Learned estimates of DFT results for known or invented materials:

| Crystal | Space group | Functional | Remark | Result |
|---|---|---|---|---|
| lithium manganese dioxide | No. 160 | ML-HSE06 | - | ion-clamped dielectric constant 4.46 |
| Zr3TaTiZn11 intermetallic | No. 189 | ML-r²SCAN | - | bulk modulus 119 GPa |
| TbAuAl2 | Cmcm | ML-r²SCAN | - | heat of formation -0.74 eV/atom |
| YNiAl2 | Cmcm | ML-r²SCAN | without LO-TO splitting | highest Γ-point phonon frequency 354 cm⁻¹ |